{"formula": "TlInO4H2", "sg": "No. 2", "xc": "ML-r²SCAN+rVV10", "shear modulus [GPa]": 39.5}
{"formula": "SrCa2Sc2N4", "sg": "No. 1", "xc": "ML-r2SCAN", "shear modulus [GPa]": 41.0}
{"formula": "Gd2ZnSn4", "sg": "P-4m2", "xc": "ML-r²SCAN+rVV10", "shear modulus [GPa]": 36.2}
{"formula": "Zr4Si4O13", "sg": "No. 2", "xc": "ML-r²SCAN+U+rVV10", "shear modulus [GPa]": 70}
{"formula": "Y2Al4Fe3Ru2", "sg": "P1", "xc": "ML-r2SCAN", "shear modulus [GPa]": 53}
{"formula": "Mg5TaN5", "sg": "No. 57", "xc": "ML-r2SCAN", "shear modulus [GPa]": 72}
{"formula": "Y2Cu3", "sg": "No. 63", "xc": "ML-r2SCAN", "shear modulus [GPa]": 18.8}
{"formula": "Yb3Fe5O12", "sg": "Pmm2", "xc": "ML-r2SCAN", "shear modulus [GPa]": 72}
{"formula": "HfGe", "sg": "No. 123", "xc": "ML-r²SCAN+rVV10", "shear modulus [GPa]": 34.2}
{"formula": "Ca5MgCd4O10", "sg": "No. 12", "xc": "ML-r²SCAN+rVV10", "shear modulus [GPa]": 72}
{"formula": "Y3Ti2Fe4Si2Hg2Rh2", "sg": "No. 139", "xc": "ML-r2SCAN", "shear modulus [GPa]": 47.0}
{"formula": "Ac3GeSe2", "sg": "No. 35", "xc": "ML-r²SCAN+rVV10", "shear modulus [GPa]": 33.7}